Estimates, from a fitted model

# ML-estimated hardness [GPa]; ML-estimated Debye temperature [K]; ML-estimated bulk modulus [gigapascals]
Mg₀.₉₆Al₀.₀₄B₂ (magnesium aluminum boride) = 16.2, 1000, 145
BMoNbVW = 13.9, 450, 265
Pt₂.₄₈₉Ir₀.₀₁₂Fe₀.₅₁Ni₀.₉₆₂Cu₀.₀₂₇ = 2.99, 290, 237
GaLuCu = 5.5, 290, 96
CrIrAu₂ intermetallic = 2.41, 230, 187
HfRuIrIn intermetallic = 7.1, 330, 225
Mn₀.₇₈Al₀.₂₂Ni₃ intermetallic = 2.71, 430, 172
AsNa₃Se₄ = 0.95, 180, 22.9
Mn₂MoC₄ (manganese molybdenum carbide) = 12.5, 620, 203
Ti₀.₇Mo₀.₃C (titanium molybdenum carbide) = 31.7, 870, 270
AsMnMoNbTa = 7.8, 330, 192
Nd₂TiAlC₂ (neodymium titanium aluminum carbide) = 7.1, 360, 101
FeGe₃ = 5.1, 380, 114
SrMg(CO3)2 = 3.76, 490, 83
PrPt₀.₇Zn₁.₃ intermetallic = 3.91, 200, 83
CGeZr₂ = 4.59, 470, 167
MnSi2 = 12.1, 730, 152
B₂Ni₂Pt = 8.3, 360, 234
B2Ir = 19.5, 420, 311
YMn5CrPt6 = 4.70, 290, 159
Cr₂AlS₂ (chromium aluminum sulfide) = 3.90, 400, 79
Pt₃.₃₈Rh₀.₆₂ intermetallic = 0.83, 250, 269
CrFeCu intermetallic = 2.61, 420, 139
ditantalum hydride (Ta₂H) = 6.8, 310, 207